Formula, Symmetry, Functional, Result
Ag₂ZnHfS₄, I-4, ML-HSE06, high-frequency relative permittivity 5.55
Sr24Sn3CO32, Pm-3m, ML-r2SCAN, ε_∞ (r2SCAN) 3.38
AlWAsO₆, P4₂nm, ML-HSE06, high-frequency relative permittivity 5.01
Ga₆SnSb₂P₂O₂₀, Iba2, ML-HSE06, high-frequency relative permittivity 3.42
Sr₅(BO₃)₃(CN), C2/m, ML-HSE06, high-frequency relative permittivity 2.81
ordered Zn₀.₂₅Cd₀.₇₅Te, I-42m, ML-r²SCAN and r²SCAN+rVV10, high-frequency relative permittivity 7.57
SrZn₂O₃, Cmc2₁, ML-r2SCAN, ε_∞ (r2SCAN) 3.76
ZnLu₂SnO₆, C2/m, ML-r2SCAN, ε_∞ (r2SCAN) 4.09